Surrogate-model predictions

Compound & System & Functional & Remark & Trap depth Ec − Et (2−/3−) [eV] \\
\hline
baddeleyite-type HfO2 & silicon–phosphorus complex (Si(Hf)–P(Hf)) & surrogate hybrid DFT (HSE06) & shallow levels aren't counted & 0.68 \\